Estimated by a model fitted to DFT

3C-silicon carbide, copper-hydrogen pair (Cu<sub>C</sub>–H<sub>i</sub>) | ML-estimated DFT-HSE06 | pairing energy for E<sub>F</sub> = E<sub>v</sub> + E<sub>g</sub>/2 (positive means attraction) 1.86 eV
hafnium oxide (#29), aluminum-potassium pair (Al<sub>Hf</sub>–K<sub>i</sub>) | ML-estimated DFT-HSE06 (remark: shallow levels aren't counted) | (0/2-) defect level above the top of the valence band 5.92 eV
m-zirconia, strontium-chromium pair (Sr<sub>Zr</sub>–Cr<sub>i</sub>) | ML-predicted DFT-HSE06 | pairing energy for Sr<sub>Zr</sub> (q = -2) + Cr<sub>i</sub> (q = 0) ⇌ (Sr<sub>Zr</sub>-Cr<sub>i</sub>) (q = -2) (positive means attraction) 0.36 eV